Estimates for ideal, clean interfaces

orthorhombic TiGe2(111)/orthorhombic ScAlN2(110) [wurtzite (10-10)] by ML-predicted r²SCAN+rVV10 (remark: this method failed a lab check: work of separation) -> work of separation (WoS) 1.4 J/m²
tetragonal Nb5Si3(101)/hexagonal SrAg5(11-21) by ML-predicted r²SCAN+rVV10 -> work of separation (WoS) 2.7 J/m²